Rough figures, taken from calculations and perturbed at random.

Note on B on Al's site next to Hf on Al's site in wurtzite AlN (P63mc): (+2/+1) thermodynamic transition level above the valence band edge with approximate PBE0 is about 0.36 eV.
Property: acceptor ionization energy (0/-1); system: the La-Ta pair (La_Hf–Ta_Hf) in monoclinic hafnium oxide; approximate r2SCAN value: about 4.47 eV.
Q: What is the approximate r2SCAN (+2/0) thermodynamic transition level above the valence band edge for the Mg-N pair (Mg_Hf–N_O) in polar orthorhombic hafnium oxide (Pca21) (remark: the host may rearrange around Mg_Hf–N_O(0))? A: 1.83 eV.
For the W-Zr pair (W_Hf–Zr_Hf) in m-hafnium oxide, the acceptor ionization energy (0/-1) expected from approximate HSE06 is about 5.35 eV.
In approximate HSE06, the (+1/0) thermodynamic transition level above the valence band edge associated with Al on Hf's site next to interstitial H in HfO2 (Pca21) is about 0.06 eV.
With approximate HSE06, the (+2/+1) thermodynamic transition level above the valence band edge for the Cl-N pair (Cl_O–N_O) in β-gallium oxide is 1.46 eV.
Using approximate HSE06, we find that the (0/-2) thermodynamic transition level above the valence band edge for a vacancy of N next to interstitial H in Si2N2O (Cmc21) (remark: v_N–H_i(0) can rearrange into a lower defect; v_N–H_i can rearrange into a lower defect) is about 5.36 eV.
Using approximate HSE06, we find that the acceptor ionization energy (0/-1) for the Bi-vacancy pair (Bi_Si–Vac_Si) in silicon-I is 0.8 eV.
Next is a Ga vacancy defect (Vac_Ga) in CuAu-I ordered InGaAs2 (P-4m2, an ordered alloy) (remark: v_Ga can rearrange into a lower defect), where approximate r2SCAN puts the (-1/-2) thermodynamic transition level above the valence band edge at about -0.06 eV.
Turning to the Be-Si pair (Be_Ga–Si_Ga) in β-gallium oxide (C2/m), the approximate r2SCAN (+1/0) thermodynamic transition level above the valence band edge amounts to 0.6 eV.
System: the Ti-vacancy pair (Ti_Mg–Vac_O) in magnesium oxide (MgO) (Fm-3m); functional: approximate PBE0; (+1/0) thermodynamic transition level above the valence band edge: 4.95 eV.
Applied to Al on Hf's site next to La on Zr's site in HfZrO4 (Pc, an ordered alloy) (remark: Al_Hf–La_Zr(0) can rearrange into a lower defect; the host may rearrange around Al_Hf–La_Zr(0); Al_Hf–La_Zr can rearrange into a lower defect), approximate r2SCAN gives the (0/-2) thermodynamic transition level above the valence band edge as 0.6 eV.
Approximate PBE0 (+2/+1) thermodynamic transition level above the valence band edge for Ga on Hf's site next to N on O's site in HfZrO4 (Pc, an ordered alloy): about 2.1 eV.
